| Formula | Space group | Functional | Remark | Result |
|---|---|---|---|---|
| AlGaN2(000-1)–Zr3Si2 interface | - | ML-r2SCAN with HSE06 band edges | this method failed a lab check | n-type Schottky barrier 1.74 eV |
| rhombohedral Y3U3VSe12 | #148 | ML-hybrid DFT (HSE06) | - | predicted energy band gap 1.24 eV |
| pyrochlore-type La2Zr2O7(110) grown on monoclinic Ta2O5(110) | - | ML-r2SCAN+rVV10 with HSE06 band edges | - | hole barrier from La2Zr2O7 into Ta2O5 -0.26 eV |
| Y2Si2Zn15 | Immm | ML-DFT (r2SCAN) | - | formation energy per atom -0.23 eV/atom |